Properties predicted by machine learning for real and hypothetical materials (not calculations).

Q: What does ML-HSE06 give for Cd3(CO3)2 (R3)?
A: The high-frequency dielectric constant ε_∞ is 3.29.